Estimated by a model fitted to DFT

B on Si's site next to C on N's site in β-Si3N4 was studied in surrogate HSE06 (remark: shallow levels aren't counted), where its thermodynamic charge transition level (0/-1) from the valence band equals 2.46 eV. Within surrogate HSE06, Sn substituting for Ga paired with interstitial C in wurtzite GaN (remark: shallow levels aren't counted) is found to have a +3/+2 thermodynamic level (from VBM) of 0.64 eV. Within estimated HSE06, the La monovacancy directly beside the Ca_La substitutional defect in hexagonal La2O3 (remark: shallow levels aren't counted) is found to have a (-2/-4) level measured from the valence band maximum of 1.81 eV. The La-on-Zn substitution next to Hf substituting for Zn in zinc-blende ZnTe was studied in ML-HSE06 (remark: shallow levels aren't counted), where its +3/+1 ionization level above the VBM equals 1.15 eV. Within estimated HSE06, the C_S-O_i complex in zinc-blende ZnS (remark: shallow levels aren't counted) is found to have a -2/-4 charge-state transition energy above the VBM of 3.07 eV. Ga on the Al site paired with substitutional La on the Al sublattice in sapphire (Al2O3) was studied in estimated HSE06 (remark: shallow levels aren't counted), where its +1/0 level relative to the VBM equals 0.87 eV. Lithium replacing a hafnium atom paired with tantalum on the hafnium site in HfZrO4 (Pc) (an ordered alloy) was studied in estimated HSE06 (remark: shallow levels aren't counted), where its transition level above valence band (-4/-6) equals 5.51 eV. B on Hf's site next to Br on O's site in hafnon, HfSiO4 was studied in ML-estimated HSE06 (remark: shallow levels aren't counted), where its 0/-2 level relative to the VBM equals 5.77 eV. Within estimated HSE06, Ge substituting for Zr next to substitutional Sb on the Zr sublattice in monoclinic ZrO2 (P21/c) (remark: shallow levels aren't counted) is found to have a transition level above valence band (-1/-3) of 3.94 eV. Within surrogate HSE06, Ti replacing a Hf atom beside Mn in place of one Hf atom in polar orthorhombic HfO2 (remark: shallow levels aren't counted) is found to have an energy of the +1/0 transition above the valence band top of 1.27 eV. In on C's site next to N on C's site in diamond was studied in surrogate HSE06 (remark: shallow levels aren't counted), where its transition level above valence band (+1/0) equals 0.41 eV. A complex of the O vacancy and substitutional Zn on the La site at nearest-neighbour separation in rhombohedral LaAlO3 was studied in ML-HSE06 (remark: shallow levels aren't counted), where its ε(0/-1) referenced to the valence band edge equals 3.97 eV. Within estimated HSE06, one Ti atom in place of a host Al atom paired with W substituting for Al at nearest-neighbour distance in wurtzite AlN (P63mc) (remark: shallow levels aren't counted) is found to have a ε(-1/-2) referenced to the valence band edge of 5.28 eV. Within ML-HSE06, the first-neighbour pair formed by a single In atom replacing Zn and C occupying one Se site in zinc-blende ZnSe (F-43m) (remark: shallow levels aren't counted) is found to have a ε(+1/0) above the valence band maximum of 0.15 eV. Within ML-predicted HSE06, the nearest-neighbour pair of an empty F lattice site and an interstitial C atom in fluorite CaF2 (remark: shallow levels aren't counted) is found to have a ε(-1/-2) − E_V of 9.27 eV. The nearest-neighbour pair of Mg at a site normally held by Zn and Ge occupying one Zn site in zincite (ZnO) was studied in estimated HSE06 (remark: shallow levels aren't counted), where its location of ε(+2/+1) above the valence band edge equals 2.33 eV. A nearest-neighbor pair of a Be atom at an interstitial site and substitutional B on the Si sublattice in diamond cubic Si was studied in surrogate HSE06 (remark: shallow levels aren't counted), where its energy of the +1/0 transition above the valence band top equals 0.95 eV. B on the Ga site paired with Fe replacing a Ga atom in β-Ga2O3 was studied in ML-estimated HSE06 (remark: shallow levels aren't counted), where its transition level above valence band (+1/0) equals 0.8 eV. A complex of Mg occupying one Be site and the Cr interstitial at nearest-neighbour separation in wurtzite BeO was studied in ML-HSE06 (remark: shallow levels aren't counted), where its transition level for -2/-4 relative to the VBM equals 9.55 eV. Na replacing a Ce atom beside N at an O site in fluorite CeO2 was studied in ML-HSE06 (remark: shallow levels aren't counted), where its E(+6/+4) − E_VBM equals 0.41 eV. The O-on-Zn substitution directly beside the Ta-on-Zn substitution in InGaZnO4 (P2/m) (an ordered alloy) was studied in surrogate HSE06 (remark: shallow levels aren't counted), where its E(+4/+3) − E_VBM equals 0.45 eV. A nearest-neighbor pair of a K_In substitution and a C atom occupying an O site in bixbyite In2O3 (Ia-3) was studied in estimated HSE06 (remark: shallow levels aren't counted), where its transition level above valence band (+4/+2) equals 1.79 eV. A nearest-neighbor pair of substitutional Te on the C sublattice and F at a C site in 4H-SiC was studied in surrogate HSE06 (remark: shallow levels aren't counted), where its thermodynamic 0/-1 level above the valence band equals 2.89 eV. Within ML-predicted HSE06, Mn on Ge's site next to interstitial Co in rutile GeO2 (remark: shallow levels aren't counted) is found to have a thermodynamic +1/0 level above the valence band of 2.64 eV. Within ML-predicted HSE06, a vanadium interstitial defect next to a hydrogen interstitial defect in c-BN (remark: shallow levels aren't counted) is found to have a trap level Et − Ev (-/0) of 5.6 eV. Within ML-HSE06, substitutional Bi on the Ge site adjacent to the Ge vacancy in germanium (remark: shallow levels aren't counted) is found to have an energy of the -1/-2 transition above the valence band top of 0.42 eV. Within ML-predicted HSE06, a complex of an interstitial C atom and Ga substituting for Ti at nearest-neighbour separation in rutile TiO2 (remark: shallow levels aren't counted) is found to have a -1/-2 charge-state transition energy above the VBM of 3.05 eV. Iodine at an arsenic site beside a F_As substitution in zinc-blende GaAs was studied in estimated HSE06 (remark: shallow levels aren't counted), where its +4/+2 charge-state transition energy above the VBM equals 0.03 eV. C on Cu's site next to F on O's site in cuprite Cu2O was studied in ML-estimated HSE06 (remark: shallow levels aren't counted), where its transition level above valence band (0/-1) equals 1.89 eV. A B atom occupying a Mo site next to Cl substituting for S in bulk 2H-MoS2 was studied in ML-HSE06 (remark: shallow levels aren't counted), where its transition level above valence band (-1/-2) equals 0.93 eV. Within ML-HSE06, In on Mg's site next to P on Mg's site in rock-salt MgO (remark: shallow levels aren't counted) is found to have a -2/-3 charge-state transition energy above the VBM of 6.31 eV. Within ML-predicted HSE06, K on Si's site next to interstitial Na in alpha-quartz SiO2 (P3221) (remark: shallow levels aren't counted) is found to have a thermodynamic +1/0 level above the valence band of 1.02 eV.